{"formula": "Al6ZnGa5", "sg": "No. 65", "xc": "ML-r2SCAN", "transverse sound speed [km/s]": 1.9}
{"formula": "Y2MnHfO6", "sg": "No. 14", "case": "temp. 300 K", "xc": "ML-r2SCAN+U", "tunnelling percent of conductivity": 21}